Machine-learning estimates, not calculations

surrogate r2SCAN+rVV10 gives palladium ditelluride (0001) (P-3m1) with a tantalum triselenide (10-1) (P2_1/m) overlayer a work of separation of 0.3 J m⁻².
surrogate r2SCAN+rVV10 predicts that Pm-3m KZnF3(100) on Pnnm Bi2O2S(011) has a work of separation of 0.75 J m⁻².